Estimates, from a fitted model

For each compound: ML-estimated atomic volume [Å³]; ML-estimated formation energy [eV/atom]
ThCr2S6 19.15 -1.3
Th2H2SO5F2 13.18 -2.9
Pa2O 18.82 -1.6
UCuSN 15.45 -1.3
K4U0.25W0.75P2O10 (P4_2/nmc, tetragonal) 16.33 -2.6
U4Ru7Bi6 21.1 -0.31
H7UIO10 11.22 -1.3
ThCo3 15.36 -0.20
U2BiP2 23.5 -1.0
UV3O12 15.59 -2.5
K3U4ClC4O2 (P-1, triclinic) 19.40 -1.2
HfUSiTeSe2 23.6 -1.2
U2BSb2N3 16.90 -1.1
CePu4Mg3 26.8 -0.14